Co (0001) [P6$_3$/mmc]/GaF$_3$ (0001) [R$\bar{3}$c] interface, fit 2 by ML-r²SCAN+rVV10 with HSE06 band edges (remark: this method failed a lab check) => Schottky barrier Φ$_n$ 2.22 eV
MgCu$_2$ (100) [Fd$\bar{3}$m]/LiB$_3$O$_5$ (100) [Pna2$_1$] interface by ML-r²SCAN+rVV10 with HSE06 band edges (remark: this method failed a lab check) => Schottky barrier Φ$_n$ 2.77 eV
I4/mcm Ir3Si(001) on Fm-3m Na2Se(111) by ML-r²SCAN+rVV10 with HSE06 band edges (remark: this method failed a lab check) => Schottky barrier Φ$_n$ 0.47 eV
Zr$_2$InN (0001) [P6$_3$/mmc]/InSe (0001) [R3m] interface by ML-r²SCAN+rVV10 with HSE06 band edges (remark: this method failed a lab check) => Schottky barrier Φ$_n$ 0.71 eV
NiAl (110) [Pm$\bar{3}$m]/Cu$_2$SiSe$_3$ (010) [Cc] interface by ML-r²SCAN+rVV10 with HSE06 band edges (remark: this method failed a lab check) => Schottky barrier Φ$_n$ 0.56 eV
Fd-3m HfMo2(100) on P63mc ZnO(0001)A by ML-r²SCAN+rVV10 with HSE06 band edges (remark: this method failed a lab check) => Schottky barrier Φ$_n$ 0.05 eV
YGe (001) [Cmcm]/BaTiSi$_3$O$_9$ (0001) [P$\bar{6}$c2] interface by ML-r²SCAN+rVV10 with HSE06 band edges (remark: this method failed a lab check) => Schottky barrier Φ$_n$ 1.02 eV
ThN (100) [Fm$\bar{3}$m]/Nd$_2$O$_3$ (0001) [P$\bar{3}$m1] interface by ML-r²SCAN+rVV10 with HSE06 band edges (remark: this method failed a lab check; 4f levels left out) => Schottky barrier Φ$_n$ 0.92 eV
HfN (100) [Fm$\bar{3}$m]/ZrO$_2$ (111) [Fm$\bar{3}$m] interface by ML-r²SCAN+rVV10 with HSE06 band edges (remark: this method failed a lab check) => Schottky barrier Φ$_n$ 0.49 eV
Sn (110) [I4$_1$/amd]/RbH (110) [Fm$\bar{3}$m] interface by ML-r²SCAN+rVV10 with HSE06 band edges (remark: this method failed a lab check) => Schottky barrier Φ$_n$ 1.25 eV
ScB$_2$ (10$\bar{1}$1) [P6/mmm]/Te$_3$SeO$_8$ (001) [P$\bar{1}$] interface by ML-r²SCAN+rVV10 with HSE06 band edges (remark: this method failed a lab check) => Schottky barrier Φ$_n$ 1.43 eV
NiSi (111) [Pnma]/InF$_3$ (01$\bar{1}$2) [R$\bar{3}$c] interface by ML-r²SCAN+rVV10 with HSE06 band edges (remark: this method failed a lab check) => Schottky barrier Φ$_n$ 0.88 eV
Co$_2$FeSi (111) [Fm$\bar{3}$m]/MgSiN$_2$ (010) [Pna2$_1$] interface by ML-r²SCAN+rVV10 with HSE06 band edges (remark: this method failed a lab check) => Schottky barrier Φ$_n$ 2.96 eV
MnGa (001) [P4/mmm]/CsTaO$_3$ (110) [Pm$\bar{3}$m] interface, fit 2 by ML-r²SCAN+rVV10 with HSE06 band edges (remark: this method failed a lab check) => Schottky barrier Φ$_n$ -0.20 eV
NbIr$_3$ (100) [Pm$\bar{3}$m]/MgTe (10$\bar{1}$0) [P6$_3$mc] interface by ML-r²SCAN+rVV10 with HSE06 band edges (remark: this method failed a lab check) => Schottky barrier Φ$_n$ 1.76 eV
Pd$_4$Se (100) [P$\bar{4}$2$_1$c]/CuAlO$_2$ (01$\bar{1}$2) [R$\bar{3}$m] interface by ML-r²SCAN+rVV10 with HSE06 band edges (remark: this method failed a lab check) => Schottky barrier Φ$_n$ 1.92 eV
NbAs (101) [I4$_1$md]/AgInS$_2$ (101) [I$\bar{4}$2d] interface by ML-r²SCAN+rVV10 with HSE06 band edges (remark: this method failed a lab check) => Schottky barrier Φ$_n$ 0.19 eV
Nb$_4$AlC$_3$ (0001) [P6$_3$/mmc]/BaSe$_3$ (100) [P$\bar{4}$2$_1$m] interface by ML-r²SCAN+rVV10 with HSE06 band edges (remark: this method failed a lab check) => Schottky barrier Φ$_n$ 1.26 eV
Pm-3m TbHg(110) on Fm-3m NaI(100) by ML-r²SCAN+rVV10 with HSE06 band edges (remark: this method failed a lab check; 4f levels left out) => Schottky barrier Φ$_n$ 1.07 eV
Al (111) [Fm$\bar{3}$m]/NiTe (11$\bar{2}$0) [P6$_3$mc] interface by ML-r²SCAN+rVV10 with HSE06 band edges (remark: this method failed a lab check) => Schottky barrier Φ$_n$ 0.59 eV
P63/mcm Ti5Si3(10-10) on P6322 CaTa4O11(10-12) by ML-r²SCAN+rVV10 with HSE06 band edges (remark: this method failed a lab check) => Schottky barrier Φ$_n$ 0.63 eV
Fm-3m Pt(111) on Cmc21 SrBi2Ta2O9(100) by ML-r²SCAN+rVV10 with HSE06 band edges (remark: this method failed a lab check) => Schottky barrier Φ$_n$ 1.15 eV
PtSe$_2$ (0001) [P$\bar{3}$m1]/KAs (001) [P2$_1$2$_1$2$_1$] interface by ML-r²SCAN+rVV10 with HSE06 band edges (remark: this method failed a lab check) => Schottky barrier Φ$_n$ 1.18 eV
WN (10$\bar{1}$0) [P$\bar{6}$m2]/Li$_2$MgH$_4$ (001) [I4/mmm] interface, fit 2 by ML-r²SCAN+rVV10 with HSE06 band edges (remark: this method failed a lab check) => Schottky barrier Φ$_n$ 2.94 eV
I4/m Ti5Te4(100) on P42/mmc PtS(101) by ML-r²SCAN+rVV10 with HSE06 band edges (remark: this method failed a lab check) => Schottky barrier Φ$_n$ 0.72 eV
HoRh (111) [Pm$\bar{3}$m]/LaAlO$_3$ (0001) [R$\bar{3}$c] interface by ML-r²SCAN+rVV10 with HSE06 band edges (remark: this method failed a lab check; 4f levels left out) => Schottky barrier Φ$_n$ 1.15 eV
In (001) [I4/mmm]/Ba$_2$MgWO$_6$ (100) [Fm$\bar{3}$m] interface by ML-r²SCAN+rVV10 with HSE06 band edges (remark: this method failed a lab check) => Schottky barrier Φ$_n$ 0.63 eV
P6/mmm SrPd5(10-10) on Pca21 ZrO2(110) by ML-r²SCAN+rVV10 with HSE06 band edges (remark: this method failed a lab check) => Schottky barrier Φ$_n$ 2.05 eV
Im-3m Ta(100) on P-3m1 SrMg2Sb2(0001) by ML-r²SCAN+rVV10 with HSE06 band edges (remark: this method failed a lab check) => Schottky barrier Φ$_n$ 0.18 eV
Ni$_3$Ge (110) [Pm$\bar{3}$m]/CaMgC$_2$O$_6$ (10$\bar{1}$4) [R$\bar{3}$] interface by ML-r²SCAN+rVV10 with HSE06 band edges (remark: this method failed a lab check) => Schottky barrier Φ$_n$ 2.87 eV
Fe$_3$Al$_2$Si$_4$ (001) [Cmcm]/GaF$_3$ (10$\bar{1}$4) [R$\bar{3}$c] interface by ML-r²SCAN+rVV10 with HSE06 band edges (remark: this method failed a lab check) => Schottky barrier Φ$_n$ 1.52 eV
Al (100) [Fm$\bar{3}$m]/BaNiF$_6$ (11$\bar{2}$0) [R$\bar{3}$m] interface by ML-r²SCAN+rVV10 with HSE06 band edges (remark: this method failed a lab check) => Schottky barrier Φ$_n$ 0.49 eV